Surrogate-model predictions

Calculations on Mn on interstitial sites carrying total charge +2 in diamond with ML-estimated r2SCAN yield a diffusion barrier of 1.97 eV. Calculations on a single In atom replacing Zr immediately neighbouring one Zn atom in place of a host Zr atom in Hf0.5Zr0.5O2 in hafnia's polar orthorhombic form, with Hf and Zr in alternate (001) planes with surrogate HSE06 yield a binding energy (positive if they attract) (between neutral defects) of 0.78 eV. Calculations on a nearest-neighbor pair of a Cu_Ga substitution and Cl replacing an O atom in β-Ga2O3 in C2/m with ML-HSE06 yield a binding energy (positive if they attract) (Cl_O(+1) + Cu_Ga(+1) → Cl_O–Cu_Ga(+2)) of 0.34 eV. With ML-estimated HSE06, we obtain for the Nb-on-Ti substitution with substitutional Fe on the Sr site as its nearest neighbour in antiferrodistortive SrTiO3 a binding energy for all-neutral constituents of 0.47 eV. With ML-predicted HSE06, we obtain for a single Li interstitial with one Si atom in place of a host Ga atom as its nearest neighbour in zinc-blende GaAs in F-43m (remark: shallow levels aren't counted) a transition level for +2/0 relative to the VBM of 1.22 eV. Calculations on Mg on Sn's site next to Zn on Sn's site in litharge-type SnO with ML-predicted HSE06 yield a binding energy for Mg_Sn(0) + Zn_Sn(-1) → Mg_Sn–Zn_Sn(-1) of 0.23 eV. With surrogate HSE06, we obtain for a nearest-neighbor pair of substitutional Mg on the Si sublattice and As substituting for Si in 4H-SiC a reaction energy gain for As_Si(+1) + Mg_Si(-1) → As_Si–Mg_Si(0) of 0.55 eV. Calculations on the F_Ge-O_i complex in SiGe, ordered as zinc blende (the real alloy is random) with ML-predicted HSE06 (remark: shallow levels aren't counted) yield a (+1/0) level measured from the valence band maximum of 0.74 eV. With ML-estimated r2SCAN, we obtain for niobium migration by the interstitial mechanism in BAs in F-43m (zinc-blende, charge +4) an energy barrier for diffusion (excluding formation) of 2.69 eV. Calculations on a B_Al substitution paired with a Te atom occupying a N site in wurtzite AlN in P63mc with ML-predicted HSE06 yield a neutral binding energy of 1.7 eV. Calculations on the +1 state of mobile interstitial Ga in LaAlO3 (rhombohedral) with ML-estimated r2SCAN yield a migration barrier of 1.26 eV. Calculations on a complex of N occupying one O site and an extra N atom between lattice sites at nearest-neighbour separation in monoclinic HfO2 in P21/c with ML-predicted HSE06 yield a complex binding energy with E_F at the conduction band's bottom of -0.56 eV.